{"formula": "BaAu₆Ge₄", "sg": "#1", "xc": "ML-r2SCAN", "predicted Eg [eV]": 0.00}
{"formula": "SrInSi", "sg": "#12", "xc": "ML-r2SCAN", "predicted Eg [eV]": 0.00}